Approximate values from a learned model (not first-principles results).

At the ML-r2SCAN+rVV10 level, bcc Mo(111) on monoclinic InTaO$_4$(110) (remark: this method failed a lab check) shows a work of separation of 2.33 J/m².
According to ML-r2SCAN+rVV10, cubic ZnGa$_2$O$_4$(111) on orthorhombic SrSi$_6$N$_8$(100) (remark: this method failed a lab check) has a work of separation of 2.83 J/m².
According to ML-r2SCAN+rVV10, B2 YAg(110) on hexagonal LaZn$_5$(10$\bar{1}$0), fit 2 (remark: this method failed a lab check) has a work of separation of 2.40 J/m².
At the ML-r2SCAN+rVV10 level, D022 NbGa$_3$(001) on cubic AlP(110) (remark: this method failed a lab check) shows a work of separation of 1.55 J/m².